Surrogate-model predictions for real and hypothetical materials (not simulated directly):

At the ML-r2SCAN level, tetragonal As₃Ca₂IrPd₄ [P4/m] shows a lowest volume plasmon energy Ep of 14.6 eV.